## TiGa3 on c-BN(110)
ML-r2SCAN results
interface energy: 3.37 J/m²

## Al4BaSnTe8 (C2), temperature: 300 K
ML-r2SCAN results
isotopically pure lattice thermal conductivity: 0.53 W/(m K)

## (Be,Na)O_x-inserted amorphous SiO2/HfO2 (inserted cations: 50% Be, 50% Na)
ML-r2SCAN results
remark: a learned potential made the glass; this method failed a lab check; the HfO2 is largely crystalline
threshold shift: -0.869 V

## Ge2O5Tl2 (P2_1)
ML-r2SCAN+rVV10 results
formation energy: -1.52 eV/atom

## Cmcm YGe3(010) on Pnma Mg2SiO4(100)
ML-r2SCAN+rVV10 results
remark: this method failed a lab check
work of separation: 1.44 J/m²

## Gd3OY5 (P6_3/mcm), O_i diffusion, path: the easiest
ML-r2SCAN on a learned potential's paths results
migration barrier: 1.25 eV

## amorphous HfO2 with a CrSi3 overlayer
ML-r2SCAN results
remark: a learned potential made the glass
unrelaxed work of separation: 1.77 J/m²

## single-layer HfSe2 supported on Al (111)
ML-r2SCAN+rVV10 results
unrelaxed work of separation: 0.49 J/m²

## CuO6Pt2Sr (Cmmm), temperature: 300 K
ML-r2SCAN results
isotopically pure lattice thermal conductivity: 32 W/(m K)

## C7H10N2O5 (P2_1), vacancy-mediated H self-diffusion, ion charge: 2, path: the easiest
ML-HSE06 on a learned potential's paths results
migration barrier: 0.65 eV

## FrO4Rb (1 1 0) (C2/m), from the bulk band edges
ML-r2SCAN results
ionization potential: 3.53 eV

## K3Ca2B3RuC9F23 (R-3m)
ML-r2SCAN results
hole mass: 18.7 m_e

## IrLa4Pt (C2/m)
ML-r2SCAN results
bulk modulus: 33.2 GPa

## Ge(SO3)2 (P21/c), N on O's site
ML-HSE06 results
remark: further charges may be stable
transition level above valence band (+1/0): 1.50 eV

## Na12OS7Ta4Te8 (P1)
ML-r2SCAN and r2SCAN+rVV10 results
static dielectric constant: 7.3

## SrRuO3 (010)/MgO (100) stack
ML-r2SCAN+rVV10 with HSE06 band edges results
remark: this method failed a lab check
electron barrier: 4.08 eV